Surrogate-model predictions for known or invented materials (not simulated directly):

When a largely disordered Tl3Zr gate on amorphous Al2O3, with 4.5 interfacial O atoms per nm² is calculated with ML-DFT (r2SCAN) (remark: a learned potential made the glass), the W_sep (unrelaxed) is 2.60 J m⁻².